Formula & Symmetry & Theory & Reflectivity for light of wavelength 650 nm [%] \\
\hline
BaAlTi2Ga & I4mm, #107 & ML-r²SCAN & 50.6 \\
ThRh4P3 & P4/mmm, #123 & ML-r²SCAN & 51.6 \\
ScRu2Pb2 & Pmmn & ML-r²SCAN & 53.6 \\
GeCoCuZn & C2/m, #12 & ML-r²SCAN & 54.8 \\
Zr3Fe15SnP10 & P4mm, #99 & ML-r²SCAN & 52.7 \\
Co4PtAl5 & P4/mmm, #123 & ML-r²SCAN & 47.6 \\
SrTi2Nb2Y6 & P4/mmm, #123 & ML-r2SCAN+U & 56.6 \\
PdGdVIr & Amm2, #38 & ML-r²SCAN & 55.9 \\
SmRuSi & P4/nmm, #129 & ML-r²SCAN & 45.1 \\
MgGa4Al3 & P4/mmm, #123 & ML-r²SCAN & 90.0 \\
La3Sn3Al2 & Cmcm, #63 & ML-r²SCAN & 51.0 \\
Zr3Rh2PdScSn2 & Amm2, #38 & ML-r²SCAN & 53.3 \\
Mn5Ga3Sn2 & Cmcm, #63 & ML-r²SCAN & 57.2 \\
Mn12CuGa3 & P4/mmm & ML-r²SCAN & 52.5 \\
Mg2TaCu4Ni6Au & P3, #143 & ML-r²SCAN & 61.6 \\
Al2NiCu2 & P4/mbm & ML-r²SCAN & 58.2 \\
W2CrAl3 & R-3m, #166 & ML-r²SCAN & 53.9 \\
BaRh2SnAs & I4mm, #107 & ML-r²SCAN & 48.4 \\
Ba3Ca3Mg6Ga2Bi2 & P-3m1, #164 & ML-r²SCAN & 50.3 \\
DyMg2Ag9 & P63/mmc & ML-r²SCAN & 84.7 \\
Pt3PdSn & C2/c, #15 & ML-r²SCAN & 63.0 \\
BaRhSiRe & P4/nmm, #129 & ML-r²SCAN & 44.2 \\
Ba2Au4Mn3Bi & P-4m2, #115 & ML-r²SCAN & 55.1 \\
Rh2Al9 & P21/c, #14 & ML-r²SCAN & 58.4 \\
La2Cr4Cu2AgMo & P-4m2, #115 & ML-r²SCAN & 56.4 \\
Hf4Al2Te & R-3m & ML-r²SCAN & 49.6 \\
Sc2N & P-3m1, #164 & ML-r²SCAN & 41.5 \\
Y8GeIn3Se3 & R-3m, #166 & ML-r2SCAN+rVV10 & 44.5 \\
Ca3Au2Sb2 & C2/m & ML-r2SCAN+rVV10 & 36.9 \\
La6MgAl24Au4 & Immm, #71 & ML-r²SCAN & 61.6 \\
Ga9Fe16Rh8 & R3c, #161 & ML-r²SCAN & 57.0 \\
ScCuAuIn & F-43m & ML-r²SCAN & 61.5 \\